Machine-learning estimates for possibly hypothetical materials.

crystal & symmetry & theory & remark & result \\
\hline
Fe$_{3}$Ni$_{5}$ & Cmmm & ML-r²SCAN & - & Drude plasma frequency 6.36 eV \\
amorphous Si$_{0.7}$Ta$_{0.3}$O$_{1.932}$N$_{0.145}$ & - & ML-r²SCAN & a learned potential made the glass & formation energy E$_{f}$ -2.76 eV atom⁻¹ \\